Estimates, from a fitted model

# ML-estimated band gap [electron volts]; ML-estimated bulk modulus B [GPa]; ML-estimated mean atomic volume [Å³]; ML-estimated Debye characteristic temperature [K]
Cu1.4Ni0.6O, 1.74 121 11.56 279
Ba10Ge16(B2S17)3, 3.28 35.6 23.8 259
Yb3B5O12, 4.68 171 9.85 598
Ag6S5PI (space group F-43m), 1.97 44.2 22.0 156
Mn0.16Te0.2Pb0.84Se0.8, 0.51 43.5 28.7 162
Ca2.92Sr0.08Ga3N5, 2.87 117 13.81 488
MgW0.25Mo0.75O4, 4.31 91 13.03 406
KVTe2, 0.49 31.3 28.9 182